Surrogate-model predictions

Pm-3m NbIr3(110) on Fm-3m Co2MnAl(100) by ML-estimated r2SCAN+rVV10 -> work of separation 5.37 J/m²
Imm2 Cu2GeTe3(010) on I4/mmm Dy2O2Te(103) by ML-estimated r2SCAN+rVV10 (remark: this method failed a lab check: work of separation) -> work of separation 0.43 J/m²
Al(111) on MgWO4(010) (wolframite structure) by ML-estimated r2SCAN+rVV10 (remark: this method failed a lab check: a work of adhesion's change between two substrates) -> work of separation 0.64 J/m²
Fm-3m Au(111) on P63/mmc ZrNi3(10-11) by ML-estimated r2SCAN+rVV10 -> work of separation 3.36 J/m²
TmAu (100) on top of Rb2O (111) by ML-estimated r2SCAN+rVV10 (remark: this method failed a lab check: work of separation) -> work of separation 0.74 J/m²
Hf (0001) on top of Ba2MgWO6 (111) by ML-estimated r2SCAN+rVV10 (remark: this method failed a lab check: work of separation) -> work of separation 1.76 J/m²
DyH2 (111) on top of AgInSe2 (101) by ML-estimated r2SCAN+rVV10 (remark: this method failed a lab check: work of separation) -> work of separation 1.36 J/m²
Fe3Al2Si4 (010) on top of MgTiO3 (01-12) by ML-estimated r2SCAN+rVV10 (remark: this method failed a lab check: work of separation) -> work of separation 1.7 J/m²
NbSi2 (0001) on top of Hf5Al3N (0001) by ML-estimated r2SCAN+rVV10 -> work of separation 3.75 J/m²
WC (10-10) on top of PdAs2 (100) by ML-estimated r2SCAN+rVV10 -> work of separation 2.03 J/m²
YNi2 (111) on top of Ta5N6 (0001) by ML-estimated r2SCAN+rVV10 -> work of separation 4.62 J/m²
HgCdTe2 (001) [zincblende (100)] on top of SrSi6N8 (100) by ML-estimated r2SCAN+rVV10 -> work of separation 0.71 J/m²